Approximate values from a learned model (not simulated directly)

With ML-r2SCAN+D3, we obtain for glassy Se-Te-Bi-Si (30 at.% Te, 27 at.% Bi and 8 at.% Si, balance Se) (remark: a learned potential made the glass) an energy of formation per atom of -0.26 eV/atom.

Calculations on glassy Te-Sb-Al-As (15 at.% Sb, 13 at.% Al and 10 at.% As, balance Te) with ML-r2SCAN+D3 (remark: a learned potential made the glass) yield an energy of formation per atom of -0.08 eV/atom.

Calculations on glassy strontium magnesium tantalum oxide (Sr₀.₅₅Mg₀.₃₆Ta₀.₀₉O₁.₁₃₅) with ML-r2SCAN (remark: a learned potential made the glass) yield an energy of formation per atom of -2.88 eV/atom.

With ML-r2SCAN, we obtain for amorphous Sc53Si26La21 oxide (remark: a learned potential made the glass) an energy of formation per atom of -3.47 eV/atom.

Calculations on amorphous Ge47As26S27 with ML-r2SCAN+D3 (remark: a learned potential made the glass) yield an energy of formation per atom of -0.03 eV/atom.

Calculations on amorphous Ga7Si9Se59Te25 with ML-r2SCAN+D3 (remark: a learned potential made the glass) yield an energy of formation per atom of -0.15 eV/atom.

Calculations on glassy magnesium silicon aluminum oxide (Mg₀.₅₂Si₀.₃₂Al₀.₁₆O₁.₄) with ML-r2SCAN (remark: a learned potential made the glass) yield an energy of formation per atom of -2.95 eV/atom.

Calculations on glassy Si₃₄.₄Al₂.₆O₄₃.₅N₁₉.₅ with ML-r2SCAN (remark: a learned potential made the glass) yield an energy of formation per atom of -2.24 eV/atom.